Machine-learning estimates, not calculations

[ML-estimated r2SCAN] ZrO2 in P42/nmc, migration of interstitial Sn, tetragonal, charge +4: long-range migration barrier = 2.7 eV
[surrogate r2SCAN] MgO in Fm-3m, interstitial titanium diffusion, rock-salt, charge +1: rate-limiting migration barrier = 0.91 eV
[ML-r2SCAN] SiC in F-43m, In on the Si site paired with a Si vacancy, q = -1, 3C: diffusion barrier = 4.86 eV
[surrogate r2SCAN] YOF in R-3m, interstitial arsenic diffusion, rhombohedral, charge +3: activation energy for migration = 1.8 eV
[ML-estimated HSE06] InGaZnO4, -1 state of P(i), ordered crystalline: migration barrier = 0.95 eV
[ML-r2SCAN] WS2 in P63/mmc, Hf_i [+2], bulk 2H: kinetic barrier to long-range diffusion = 1.6 eV
[ML-predicted r2SCAN] TiO2, -5 state of Y_Ti + V_Ti complex, rutile: migration enthalpy = 1.99 eV
[estimated r2SCAN] SnO2 in P42/mnm, interstitial C carrying total charge -2, rutile: migration barrier = 1.67 eV
[ML-estimated HSE06] LaAlO3 in R-3c, Fe migration by the interstitial mechanism, rhombohedral, charge +3: diffusion barrier = 1.97 eV
[ML-estimated r2SCAN] ZrSiO4 in I41/amd, N interstitial in the -1 charge state, zircon-type: migration enthalpy = 1.22 eV
[ML-predicted r2SCAN] TiN in Fm-3m, Co hopping via vacancies, rock-salt, on N's site, paired with a vacancy of N: activation energy for migration = 3.68 eV
[surrogate r2SCAN] YF3, diffusing Ca interstitials [+2], orthorhombic: migration barrier = 1.6 eV
[ML-predicted r2SCAN] wurtzite BeO, mobile interstitial Ga carrying total charge +3: rate-limiting migration barrier = 1.55 eV
[estimated r2SCAN] Ta in Im-3m, Ta-site Ga with an adjacent Ta vacancy, bcc: migration enthalpy = 0.92 eV
[ML-estimated HSE06] ZnTe in F-43m, Ge(Zn) diffusing via V(Zn) carrying total charge 0, zinc-blende: migration energy = 1.69 eV
[ML-r2SCAN] Y3Al5O12, Ga_i in the +3 charge state, garnet: long-range migration barrier = 0.89 eV
[ML-HSE06] InGaAs2 in P-4m2, diffusing B interstitials carrying total charge -1, ordered zinc-blende: migration enthalpy = 1.05 eV
[ML-estimated r2SCAN] HfO2 in Pca21, mobile interstitial P, q = +1, polar orthorhombic: migration energy = 1.1 eV
[ML-r2SCAN] AlAs, +1 state of P interstitial, zinc-blende: migration barrier = 0.86 eV
[surrogate r²SCAN] zinc-blende cadmium telluride, vanadium interstitial migration, q = +1: migration barrier = 0.78 eV
[surrogate r2SCAN] wurtzite ZnO, interstitial N with charge +3: diffusion barrier = 1.23 eV
[ML-r2SCAN] TiC in Fm-3m, P(Ti) diffusing via V(Ti), rock-salt: migration enthalpy = 4.61 eV
[ML-predicted r2SCAN] LiTaO3 in R3c, Sb(i) with charge +5, rhombohedral: migration barrier = 3.49 eV
[ML-estimated r2SCAN] Y2O3 in Ia-3, Cl hopping via vacancies, bixbyite, on O's site, paired with a vacancy of O, charge +3: migration enthalpy = 1.78 eV